Inset: K2ZnO2; ML-estimated band gap = 3.57 electron volts.